At the ML-r2SCAN shifted to the HSE06 gap level, LiNdO2 [P21/c] shows a direct absorption at 589 nm of 0.0 per μm. According to ML-HSE06, Mg3Hf2ZrN6 [#12] has an estimated least direct gap with spin-orbit coupling of 2.86 eV. At the ML-r²SCAN level, V2Os5Ge [#55] shows an interband ε2 (0.5 eV) of 57. At the ML-r2SCAN+rVV10 shifted to the HSE06 gap level, Rb4Al2S5 [P-1] shows an efficiency of an ideal solar cell 0.5 μm thick by direct absorption of 0.0 %. According to ML-r2SCAN+rVV10 shifted to the HSE06 gap, As2S3 [#11] has a birefringence at long wavelengths of 0.76. According to ML-r2SCAN + SOC, N10H18O6Zn [P21/c] has a valence spin splitting coefficient α of 0.0000 eV Å. According to ML-r2SCAN+rVV10, the cubic BeTe(110)/cubic MgAl2O4(100) interface has a shortest distance across of 1.50 Å. According to ML-r²SCAN, Gd4O4Se3 [Amm2] has a vibrational free energy (600 K) of -125 meV/atom.